# Learned estimates of DFT results for known or invented materials (not first-principles results)

Formula  Method  Remark  Young's modulus [GPa]
amorphous As70In21Zn9 oxide  ML-r²SCAN+rVV10  a learned potential made the glass  58
amorphous Ga–Sc–Sb (32 at.% Ga, 21 at.% Sc and 47 at.% Sb)  ML-r²SCAN+rVV10  a learned potential made the glass  53
amorphous TaSrOx (Ta:Sr = 84:16)  ML-r²SCAN+rVV10  a learned potential made the glass  83
amorphous Ge–Te–Se (40 at.% Ge, 28 at.% Te and 32 at.% Se)  ML-r²SCAN+rVV10  a learned potential made the glass  22.8